Machine-learning estimates, not calculations

Crystal	Space group	Case	Theory	Result
wurtzite GaN	P63mc	In on Ga's site next to Nb on Ga's site	ML-predicted HSE	complex binding energy for (In_Ga–Nb_Ga) (q = 0) from In_Ga (q = 0) + Nb_Ga (q = 0) (> 0 is attractive) 0.08 eV
ferroelectric orthorhombic HfO2	-	K_Hf-N_i associate	estimated HSE	complex binding energy for (K_Hf–N_i) (q = 0) from K_Hf (q = -2) + N_i (q = +2) (> 0 is attractive) 2.26 eV
ZrHfO4	Pc	Mn_Zr-H_i associate, ordered alloy	surrogate HSE	complex binding energy for neutral defects (> 0 is attractive) 3.84 eV
HfSiO4	I4_1/amd	Cd_Si-V_Hf associate	ML-predicted HSE	complex binding energy for (Cd_Si–V_Hf) (q = -6) from Cd_Si (q = -2) + V_Hf (q = -4) (> 0 is attractive) -1.8 eV
molybdenite (MoS2)	P6_3/mmc	Nb_Mo-V_S associate	surrogate HSE	complex binding energy for Fermi energy at mid-gap (> 0 is attractive) 0.06 eV
alpha-Al2O3	R-3c	Zr_Al-Mn_i associate	estimated HSE	complex binding energy for neutral defects (> 0 is attractive) 1.24 eV
zinc-blende AlAs	F-43m	V_Al-V_Al associate	ML-estimated HSE	complex binding energy for (V_Al–V_Al) (q = +1) from V_Al (q = 0) + V_Al (q = +1) (> 0 is attractive) 0.98 eV
rutile GeO2	P42/mnm	Mg on Ge's site next to Mo on Ge's site	ML-estimated HSE	complex binding energy for Fermi energy at mid-gap (> 0 is attractive) 2.1 eV
CuAu-I ordered GaInAs2	P-4m2	Sn_Ga-Cr_i associate, ordered alloy	ML-predicted HSE	complex binding energy for Fermi energy at the conduction band edge (> 0 is attractive) -0.18 eV
4H-SiC	-	Bi_C-N_i associate	surrogate HSE	complex binding energy for (Bi_C–N_i) (q = +2) from Bi_C (q = +1) + N_i (q = +1) (> 0 is attractive) -0.18 eV
zinc-blende GaAs	-	F_As-In_Ga associate	ML-predicted HSE	complex binding energy for neutral defects (> 0 is attractive) 0.62 eV
bixbyite In2O3	Ia-3	As on In's site next to Ta on In's site	estimated HSE	complex binding energy for Fermi level at the host's own trapped hole's level (> 0 is attractive) -0.91 eV